All values below are estimates from a machine-learned model of what the named method would give, not calculations or measurements. Some random noise has been added.

Result for an extra Zn atom between lattice sites with one Na atom in an interstitial position as its nearest neighbour in Ge, estimated HSE06 level, pair binding strength (energy by which the neutral pair lies below its separate neutral constituents): about 1.0 eV.
Using estimated HSE06, we find that the pair stabilization energy (energy saved by combining two neutral defects into a neutral complex) for one Ba atom in place of a host Ge atom as a nearest neighbour of the Cu_Ge substitutional defect in Ge (Fd-3m) is about 1.5 eV.
We consider the BeCV cluster in silicon, for which the estimated HSE06 total binding energy (neutral cluster relative to all its separate neutral parts, positive if bound) is 1.9 eV.
We report the estimated HSE06 interstitial binding energy (relative to the existing neutral cluster and a distant neutral interstitial, positive if bound) for the complex formed when one Zr atom in an interstitial position joins a dopant-vacancy complex of composition InV in silicon as 2.7 eV.
Turning to one Pt atom in an interstitial position and In substituting for Ge in adjacent positions in the SiGe, ordered as zinc blende (the real alloy is random) lattice, the estimated HSE06 complex binding energy (sum of the two neutral formation energies minus that of the neutral pair) amounts to 1.6 eV.
The estimated HSE06 functional places the defect binding energy (pair and separate parts all uncharged, positive means bound) for the nearest-neighbour configuration of Li at an interstitial site and Cr substituting for Ge in SiGe (F-43m) at 1.8 eV.
In the case of an extra Co atom between lattice sites as a nearest neighbour of the Sr_Si substitutional defect in SiGe, the neutral-state binding energy from estimated HSE06 is about 2.42 eV.
Result for an interstitial Ru atom bound to a monovacancy with one Bi substituted in its first shell in Si (remark: all defects neutral), estimated HSE06 level, interstitial trapping energy: 3.0 eV.
The estimated HSE06 binding energy (drop in energy from two distant neutral defects to one neutral pair) for SiGe, ordered as zinc blende (the real alloy is random) with Cr substituting for Ge sitting right next to interstitial Sc is 2.47 eV.
For the Na interstitial added to a monovacancy with three In substituted in its first shell in Ge (Fd-3m), the estimated HSE06 trap binding energy (last interstitial only, all species neutral, positive if trapped) is 1.1 eV.
Here the binding energy of the added interstitial for the defect in silicon made by adding Fe at an interstitial site to the B3V complex (remark: all defects neutral) is given by estimated HSE06 as 3.0 eV.
The entry for SiGe with Zn occupying one Ge site sitting right next to the vanadium interstitial records the estimated HSE06 defect-pair binding energy (all species neutral, positive for attraction) as about 2.2 eV.
